Machine-learning estimates, not calculations

formula & functional & remark & interfacial work of separation [J m-2] \\
\hline
NbIr(101) [P4/mmm] on top of LaCu2(0001) [P6/mmm] & ML-estimated r2SCAN+rVV10 & - & 3.28 \\
CuScS2(11-20) [P3m1] on top of NbRuSb(100) [F-43m] & ML-estimated r2SCAN+rVV10 & - & 1.88 \\
ZnTe(100) [F-43m] on top of ScPdSb(100) [F-43m] & ML-estimated r2SCAN+rVV10 & - & 1.25 \\
LaS(100) [Fm-3m] on top of NbIr(101) [P4/mmm] & ML-estimated r2SCAN+rVV10 & - & 2 \\
C2/c Cu6Sn5(100) on R-3m HgIn(01-12) & ML-estimated r2SCAN+rVV10 & - & 1.37 \\
Cr3C2(100) [Pnma] on top of Fe3Al(100) [Fm-3m] & ML-estimated r2SCAN+rVV10 & - & 5.22 \\
Mo2N(100) [I41/amd] on top of Cu2HgSiSe4(010) [Pmn21] & ML-estimated r2SCAN+rVV10 & this method failed a lab check: work of separation & 1.52 \\
SnSb2Te4(0001) [R-3m] on top of KLuS2(10-14) [R-3m] & ML-estimated r2SCAN+rVV10 & - & 0.36 \\
Pm-3m HoHg(110) on Cmcm Fe3Al2Si4(001) & ML-estimated r2SCAN+rVV10 & - & 2.74 \\
Pm-3m CuAu3(111) on Fm-3m Ir(110) & ML-estimated r2SCAN+rVV10 & - & 3.5 \\
film of Pt(111) on LaAlO3(11−20) & ML-estimated r2SCAN+rVV10 & this method failed a lab check: a work of adhesion's change between two substrates & 1.29 \\
film of Au(111) on CoSi2(110) & ML-estimated r2SCAN+rVV10 & this method has passed no lab check, and failed one on pairs that react & 2.52 \\
YbPd(110) [Pm-3m] on top of Co2AlSi2(01-11) [P-3m1] & ML-estimated r2SCAN+rVV10 & - & 2.54 \\
Fd-3m YPt2(100) on R-3m B13C2(01-12) & ML-estimated r2SCAN+rVV10 & - & 4.15 \\
ScPO4(110) [I41/amd] on top of AlN(11-20) [P63mc] & ML-estimated r2SCAN+rVV10 & - & 0.82 \\
Ni2Ge(100) [Pnma] on top of ZnTe(110) [F-43m] & ML-estimated r2SCAN+rVV10 & this method failed a lab check: work of separation & 1 \\
Fm-3m Cu(110) on I4/mmm Sr4As2O(101) & ML-estimated r2SCAN+rVV10 & this method failed a lab check: work of separation & 1.49 \\
Pm-3m Sr3SnO(100) on C2/m BaBiO3(10-1) & ML-estimated r2SCAN+rVV10 & this method failed a lab check: work of separation & 2.77 \\
TiGa3(001) [I4/mmm] on top of PrCd(100) [Pm-3m] & ML-estimated r2SCAN+rVV10 & - & 2.8 \\
SiO2(110) [I-42d] on top of HfZrO4(001) [P21] [ferroelectric hafnia (100)] & ML-estimated r2SCAN+rVV10 & - & 2.98 \\
film of Os(0001) on Ta2C(0001) & ML-estimated r2SCAN+rVV10 & this method has passed no lab check, and failed one on pairs that react & 6.26 \\
P63/mmc Zn(0001) on Pm-3m TbHg(110) & ML-estimated r2SCAN+rVV10 & - & 1.77 \\
Ta2C(0001) [P-3m1] on top of AlP(100) [F-43m] & ML-estimated r2SCAN+rVV10 & this method failed a lab check: work of separation & 3.13 \\
ZrSiSe(001) [P4/nmm] on top of WN(10-10) [P-6m2] & ML-estimated r2SCAN+rVV10 & - & 0.47 \\
LaRu2(100) [Fd-3m] on top of FePt(001) [P4/mmm] & ML-estimated r2SCAN+rVV10 & - & 4.21 \\
P63/mmc Tm(10-10) on Fm-3m Al(110) & ML-estimated r2SCAN+rVV10 & - & 2.58 \\
CuMnAs(100) [P4/nmm] on top of Pt(100) [Fm-3m] & ML-estimated r2SCAN+rVV10 & - & 4 \\
Pb(100) [Fm-3m] on top of BeS(110) [F-43m] & ML-estimated r2SCAN+rVV10 & this method failed a lab check: work of separation & 0.36 \\
Ca3WO6(010) [P21/c] on top of CaZrO3(100) [Pnma] & ML-estimated r2SCAN+rVV10 & - & 2.69 \\
Ru5Si3(100) [Pbam] on top of Ag2BaGeS4(110) [I-42m] & ML-estimated r2SCAN+rVV10 & this method failed a lab check: work of separation & 2.04 \\
I4/mmm Pt2Si(112) on Pmc21 AlInN2(100) [wurtzite (11-20)] & ML-estimated r2SCAN+rVV10 & this method failed a lab check: work of separation & 2.32 \\
W2B(001) [I4/mcm] on top of Ca2ZnN2(001) [I4/mmm] & ML-estimated r2SCAN+rVV10 & this method failed a lab check: work of separation & 2.44 \\